Provenance: each value below was estimated by a machine-learned model emulating the named method, and none was calculated or measured. Some random noise has been added.

The work of separation (relaxed separated slabs minus the joined interface, per unit area, with the impurity on its preferred side) obtained with ML-estimated r²SCAN for Sc(0001) bonded to Ta-terminated CuAl2-structured Ta2B(001) with chlorine impurities at 4.5e14 cm⁻² in between (remark: not checked against measurements) is 1.44 J m⁻².
The ML-estimated r²SCAN+rVV10 data give the relaxed separation work (lower of the values for leaving the impurity on the film or on the substrate) for an interface holding phosphorus at a dose of 6.3e14 cm^-2 between Ir(001) and TiO2-terminated cubic perovskite-structured BaTiO3(001) (remark: this method failed a lab check: a work of adhesion's change between two substrates) as 0.7 J m⁻².
The predicted relaxed work of separation for the W(110)/anti-rutile-structured Ti2N(111) interface with hydrogen at a dose of 5.2e14 cm^-2 (remark: this method has passed no lab check, and failed one on pairs that react), using ML-estimated r²SCAN+rVV10, is 2.94 J m⁻².
The relaxed separation work (lower of the values for leaving the impurity on the film or on the substrate) for the Pb(001)/molybdenum disilicide-structured WSi2(110) stack with fluorine at 0.92 monolayer coverage between the layers (remark: not checked against measurements), according to ML-estimated r²SCAN, is about 0.65 J m⁻².
Modelling Au(111)/C40-structured VSi2(0001) with 1.3e15 silicon atoms per square centimetre between film and substrate (remark: this method has passed no lab check, and failed one on pairs that react) with ML-estimated r²SCAN+rVV10, one finds that the work of separation is 1.8 J m⁻².
Within ML-estimated r²SCAN, the separation energy per unit area (after relaxation, impurity kept on the side that minimizes the energy) for an overlayer of Au(111) on B-terminated aluminium diboride-structured TiB2(0001) with 5.4 atoms of oxygen per square nanometre at the buried interface (remark: not checked against measurements) comes to about 0.5 J m⁻².
Going by ML-estimated r²SCAN, the separation energy per unit area (after relaxation, impurity kept on the side that minimizes the energy) for the interface between Sn(100) and niobium monoxide-structured NbO(110) containing boron at 1.06 monolayer coverage (remark: not checked against measurements) should be about 0.95 J m⁻².
Note on Mg(0001) bonded to rock salt-structured ZrC(001) with 0.57 ML of chlorine in between (remark: not checked against measurements): relaxed film-substrate work of separation with ML-estimated r²SCAN is 0.71 J m⁻².
What does ML-estimated r²SCAN+rVV10 give for the relaxed separation work (lower of the values for leaving the impurity on the film or on the substrate) of K(110) on calcium hexaboride-structured YB6(111) with 4.8 chlorine atoms per square nanometre trapped beneath the film (remark: this method has passed no lab check, and failed one on pairs that react)? 1.0 J m⁻².
Evaluating the relaxed separation work for a layer of Cu(001) on a substrate of TiSi-terminated Mn5Si3-structured Ti5Si3(0001) with 8.4e14 nitrogen atoms per square centimetre sandwiched between them (remark: this method has passed no lab check, and failed one on pairs that react) with ML-estimated r²SCAN+rVV10 gives about 1.3 J m⁻².
Here the relaxed work of separation (cost per unit area of detaching the film, with the impurity on the more favourable face) for the TiAl(101)/anti-rutile-structured Ti2N(101) interface after the addition of boron at 0.19 monolayer coverage (remark: not checked against measurements) is given by ML-estimated r²SCAN as 3.3 J m⁻².
Entry for an interface holding chromium at an areal density of 8.5 nm^-2 between Mo(110) and SiO2(0001) (quartz type) (remark: not checked against measurements): ML-estimated r²SCAN film-substrate work of separation (including relaxation, with the impurity remaining on the surface where it is more stable) = 0.29 J m⁻².
For the film-substrate work of separation (including relaxation, with the impurity remaining on the surface where it is more stable) of the Al(001)/C40-structured TaSi2(11-21) boundary decorated with nitrogen at a dose of 9.6e14 cm^-2 (remark: not checked against measurements), ML-estimated r²SCAN yields 1.46 J m⁻².
In this work, the impurity-modified work of separation for MnP-structured PtSi(111) coated with Bi(0001), with 5.3 chlorine atoms per square nanometre at the boundary (remark: this method has passed no lab check, and failed one on pairs that react) at the ML-estimated r²SCAN+rVV10 level is 0.26 J m⁻².
The value we adopt for the ML-estimated r²SCAN+rVV10 relaxed work of adhesion of an overlayer of TiN(001) on anti-CdI2-structured Ta2C(01-12) with chlorine at an areal density of 4.4 nm^-2 at the buried interface (remark: this method has passed no lab check, and failed one on pairs that react) is about 0.85 J m⁻².
Within ML-estimated r²SCAN+rVV10, the relaxed work of separation (impurity left on the energetically preferred surface) for the Sn(100)/rock salt-structured ZrN(001) junction incorporating sulfur at a coverage of 0.67 ML (remark: this method has passed no lab check, and failed one on pairs that react) comes to 1.03 J m⁻².
